Estimates, from a fitted model

For each compound: ML-estimated lattice thermal conductivity [W/(m K)]; ML-estimated Young modulus [GPa]; ML-estimated melting point [K]; ML-estimated enthalpy of formation ΔH_f [eV/atom]; ML-estimated bulk modulus B [GPa]
Cu3GeAs7: 3.9, 92, 890, -0.06, 75
Ge0.99Ti0.018Nb0.002Te: 1.7, 54, 860, -0.21, 36.1
Li2AgP: 1.6, 86, 1100, -0.55, 53
SnTe3P: 0.70, 30.2, 770, -0.12, 28.3
Ca0.98Fe0.06Ni3.94Sb12.08: 1.9, 109, 1100, -0.26, 82
RbNbTe3 (P63/mmc): 1.0, 30.7, 1100, -0.72, 25.9
Er4EuFe4Si6: 5.0, 157, 1700, -0.68, 106
RuGe0.1Sb2Te0.9: 1.3, 102, 1200, -0.28, 78
MgZr(FeSb)2: 3.2, 125, 1500, -0.43, 90
Ge2TeOs: 4.2, 113, 1400, -0.18, 93
Pr0.85V3.9Cr0.1Sb12 (Im-3): 1.3, 111, 1200, -0.27, 80
GeRe2Se3Te2: 1.9, 49.1, 1100, -0.32, 38.1
AgO2P: 1.5, 45.5, 850, -1.5, 41.2
Nb11Ni2Se8: 4.6, 137, 1700, -0.71, 116
CuIn0.7Al0.3Te2: 3.7, 54, 1100, -0.37, 45.9
SrFe2Sb2: 2.7, 64, 1400, -0.42, 53
NbSnRu2: 5.4, 281, 2100, -0.40, 240
Sr3ZnAgSb3: 1.1, 64, 1400, -0.8, 41.7
CsSmSiSe4: 0.77, 30.7, 1300, -1.5, 21.7
Ti0.9Hf0.1Ni1.09Sn: 7.1, 169, 1600, -0.58, 128
Cd3As1.85P0.15 (P42/nmc): 0.8, 54, 1000, -0.14, 57
GaBiSe: 2.6, 41.0, 940, -0.46, 32.8
Ni3(SrSe)2: 2.5, 79, 1400, -1.0, 64
GeP7Ag3: 1.7, 95, 1000, -0.09, 69